# ML estimates (not first-principles results)

a-Zn₀.₅₈Al₀.₄₂O₁.₂₁; ML-r²SCAN+rVV10 (remark: a learned potential made the glass); modulus of elasticity in tension 106 GPa
amorphous C65La26B9 oxynitride with 29% N; ML-r²SCAN+rVV10 (remark: a learned potential made the glass); modulus of elasticity in tension 68 GPa
a-La₀.₀₅Te₀.₁₁S₀.₈₄; ML-r²SCAN+rVV10 (remark: a learned potential made the glass); modulus of elasticity in tension 12.8 GPa
a-Sn₀.₆₉Mg₀.₂₅Sc₀.₀₆O₁.₇₂; ML-r²SCAN+rVV10 (remark: a learned potential made the glass); modulus of elasticity in tension 130 GPa
a-Hf₀.₈₃Lu₀.₀₉Ta₀.₀₅La₀.₀₃O₁.₉₇; ML-r²SCAN+rVV10 (remark: a learned potential made the glass); modulus of elasticity in tension 142 GPa
a-Mo₀.₈₉O₀.₁₁ (2.335 g/cm3); ML-r²SCAN+rVV10 (remark: a learned potential made the glass); modulus of elasticity in tension 193 GPa
amorphous Sb10Ge8As3Te79; ML-r²SCAN+rVV10 (remark: a learned potential made the glass); modulus of elasticity in tension 20.1 GPa
a-Ta₀.₆₆Ba₀.₂₅Al₀.₀₉O₂.₀₄; ML-r²SCAN+rVV10 (remark: a learned potential made the glass); modulus of elasticity in tension 72 GPa
amorphous silicon-hydrogen (66 at.% Si and 34 at.% H, 1.683 g/cm3); ML-r²SCAN+rVV10 (remark: a learned potential made the glass); modulus of elasticity in tension 45.5 GPa
a-Bi₀.₄₉Al₀.₂₈Hf₀.₂₃O₁.₆₁; ML-r²SCAN+rVV10 (remark: a learned potential made the glass); modulus of elasticity in tension 77 GPa
amorphous silicon yttrium strontium oxynitride (Y/(Si+Y+Sr) = 0.37, Sr/(Si+Y+Sr) = 0.09, N/(N+O) = 0.3); ML-r²SCAN+rVV10 (remark: a learned potential made the glass); modulus of elasticity in tension 107 GPa
amorphous W49N51 at 2.305 g/cm³; ML-r²SCAN+rVV10 (remark: a learned potential made the glass); modulus of elasticity in tension 210 GPa
amorphous Al40Sc38Hf22 oxide; ML-r²SCAN+rVV10 (remark: a learned potential made the glass); modulus of elasticity in tension 144 GPa
amorphous Sn5Te95; ML-r²SCAN+rVV10 (remark: a learned potential made the glass); modulus of elasticity in tension 20.2 GPa
a-Si₀.₁₈Te₀.₅₆O₀.₀₇H₀.₁₉ (1.690 g/cm3); ML-r²SCAN+rVV10 (remark: a learned potential made the glass); modulus of elasticity in tension 18.3 GPa
a-Ge₀.₃₄Si₀.₂₅Se₀.₃₆S₀.₀₅; ML-r²SCAN+rVV10 (remark: a learned potential made the glass); modulus of elasticity in tension 41.4 GPa
a-Te₀.₅₁La₀.₄₉O₁.₇₅; ML-r²SCAN+rVV10 (remark: a learned potential made the glass); modulus of elasticity in tension 49.7 GPa
a-Ga₀.₁₅Si₀.₄₈Te₀.₃₇; ML-r²SCAN+rVV10 (remark: a learned potential made the glass); modulus of elasticity in tension 46.2 GPa
a-Te₀.₄₁Ge₀.₃₆Al₀.₂₃O₁.₈₉; ML-r²SCAN+rVV10 (remark: a learned potential made the glass); modulus of elasticity in tension 56 GPa
amorphous In66Na34 oxide; ML-r²SCAN+rVV10 (remark: a learned potential made the glass); modulus of elasticity in tension 80 GPa
amorphous Zr86Al10Mo4; ML-DFT-r2SCAN (remark: a learned potential made the glass; the modulus is about 15% above a fully relaxed glass's); modulus of elasticity in tension 72 GPa
amorphous silicon-carbon-hydrogen (13 at.% Si, 55 at.% C and 32 at.% H, 2.309 g/cm3); ML-r²SCAN+rVV10 (remark: a learned potential made the glass); modulus of elasticity in tension 188 GPa
amorphous Ni59Si26Zr15 oxynitride with 5% N; ML-r²SCAN+rVV10 (remark: a learned potential made the glass); modulus of elasticity in tension 102 GPa
amorphous Co53Zr47 oxynitride with 17% N; ML-r²SCAN+rVV10 (remark: a learned potential made the glass); modulus of elasticity in tension 125 GPa
amorphous zirconium hafnium oxynitride (Hf/(Zr+Hf) = 0.44, N/(N+O) = 0.28); ML-r²SCAN+rVV10 (remark: a learned potential made the glass); modulus of elasticity in tension 154 GPa
a-Si₀.₄₉B₀.₄₆Ti₀.₀₅O₁.₇₇; ML-r²SCAN+rVV10 (remark: a learned potential made the glass); modulus of elasticity in tension 42.0 GPa
amorphous Ga74Se26 oxide; ML-r²SCAN+rVV10 (remark: a learned potential made the glass); modulus of elasticity in tension 79 GPa
amorphous Si40Hf36Zr24 oxide; ML-r²SCAN+rVV10 (remark: a learned potential made the glass); modulus of elasticity in tension 100 GPa
a-Si₀.₅P₀.₂₃B₀.₂₂Ge₀.₀₅O₂; ML-r²SCAN+rVV10 (remark: a learned potential made the glass); modulus of elasticity in tension 51.6 GPa
amorphous W82N18; ML-DFT-r2SCAN (remark: a learned potential made the glass; the modulus is about 15% above a fully relaxed glass's); modulus of elasticity in tension 237 GPa
Ti₀.₅₆Ga₀.₃₄B₀.₁ amorphous alloy; ML-DFT-r2SCAN (remark: a learned potential made the glass; the modulus is about 15% above a fully relaxed glass's); modulus of elasticity in tension 125 GPa
a-Si₀.₇₇B₀.₀₈Al₀.₀₉Zr₀.₀₆O₁.₉₂; ML-r²SCAN+rVV10 (remark: a learned potential made the glass); modulus of elasticity in tension 64 GPa